Ta2Ti3Si [P6_3/mmc, hexagonal] / ML-r2SCAN+rVV10 / shear elastic modulus: 79 GPa
Ba2SiSbO6 [I4/m, tetragonal], (110) surface / ML-r2SCAN meta-GGA / surface energy γ: 0.33 J/m²
ZrNi2Ti [P-62m] / ML-r2SCAN meta-GGA / predicted E_gap: 0.00 eV
B4As3N [P-4m2], temperature: 300 / ML-r2SCAN meta-GGA / average lattice thermal conductivity κL at 300 K without isotope scattering (Boltzmann transport equation, r2SCAN): 213 W/(m K)
Sc12Co6Al [Im-3, cubic] / ML-r2SCAN meta-GGA / predicted E_gap: 0.00 eV
PbW2O8 [P2_13, cubic], Cu_i defect / ML-r2SCAN with HSE06 band edges (remark: further charges may be stable) / trap level Et − Ev (+/0): 3.31 eV
InAl2TiO6 [P1, triclinic], (1-11) surface / ML-r2SCAN+U / surface energy γ: 1.33 J/m²
MgCd2Mo9Se12 [P-1, triclinic] / ML-r2SCAN and r2SCAN+rVV10 / ε_inf: 13.5
SrHf0.25Sn0.75O3/PbZrO3 on SrZr0.25Ti0.75O3(001) / an ML model of a dielectric-dependent hybrid with spin–orbit coupling (remark: this method failed a lab check) / Ev(SrHf0.25Sn0.75O3) - Ev(PbZrO3): -1.54 eV
Ca3Sc2Ge5 [Pnma, orthorhombic], (100) surface / ML-r2SCAN meta-GGA / surface energy γ: 0.90 J/m²
Ru3Ni/a-HfO2 / ML-r2SCAN meta-GGA (remark: a learned potential made the glass) / unrelaxed W_sep: 2.01 J/m²
amorphous Fe86B8Co6 / ML-r2SCAN meta-GGA (remark: a learned potential made the glass) / material density: 7.59 g/cc
W3S [P4_332, cubic] / ML-r2SCAN meta-GGA (remark: without LO-TO splitting) / highest optical phonon frequency at Γ: 374 cm-1
Mg6Sr2Ni [Fm-3m, cubic], (331) surface / ML-r2SCAN meta-GGA / WF: 3.06 eV
SSe [Pnma, orthorhombic], (100) surface / ML-r2SCAN+rVV10 / valence band maximum below the vacuum level: 5.48 eV
CdPd(CO3)2 [R-3], at 300 K / ML-r2SCAN meta-GGA / monoisotopic lattice thermal conductivity: 5.8 W/(m K)